Mo$_2$GaV$_{10}$Al$_3$La$_2$ in P4/mmm, #123 by ML-r²SCAN → enthalpy of formation -0.1 eV per atom
ZnCuGa$_4$ in P4/mmm, #123 by ML-r²SCAN → enthalpy of formation 0.0 eV per atom
Ag6Sn4Ge6P12S in I-43m by ML-r²SCAN → enthalpy of formation -0.1 eV per atom
HgAg$_2$Mg$_2$SeI$_6$ in Cmc2$_1$, #36 by ML-r2SCAN+rVV10 → enthalpy of formation -0.7 eV per atom